Q: What does ML-r2SCAN+rVV10 with HSE06 band edges give for the Hᵢ defect in Zn₂TeSe (Cm) (optimal growth conditions for forming the defect) (remark: further charges may be stable)?
A: The midgap formation energy is 2.13 eV.